CaLu2S4 in Pnma, (100) surface by ML-r²SCAN => ionization energy 5.33 eV
amorphous Mg68Si32 oxynitride with 40% N by ML-r²SCAN (remark: a learned potential made the glass) => energy of formation per atom -2.11 eV/atom
tetragonal Zn in I4/mmm, Sn in dilute solid solution by ML-r²SCAN => heat of solution with respect to the pure elemental solute 0.80 eV
monoclinic hafnium scandium nitride HfSc2N in C2/m, (001) surface by an ML model of the study of adsorption in HSE06+D4 (starting from r2SCAN's structures) => E_ads(N) from HSE06+D4 -3.36 eV
a-Al0.5B0.5O1.09N0.27 deposited on monolayer WS2 by ML-r2SCAN with hybrid band edges (remark: a learned potential made the glass; this method failed a lab check) => electron barrier from WS2 into Al0.5B0.5O1.09N0.27 2.23 eV
orthorhombic As2O5(100) on a cubic GaAs(110) substrate by ML-r2SCAN+rVV10 (remark: this method failed a lab check) => work of separation 1.22 J/m2
amorphous SiHfON (25.3 at.% Si, 9.4 at.% Hf, 57.5 at.% O and 7.8 at.% N) by ML-r2SCAN+rVV10 (remark: a learned potential made the glass) => volumetric mass density 4.12 g/cm³
tetragonal ZnFeSi2P4 in I-4, As_Fe, in the growth that favours it most by ML-r2SCAN with HSE06 band edges (remark: further charges may be stable) => formation energy (EF = Eg/2) 1.68 eV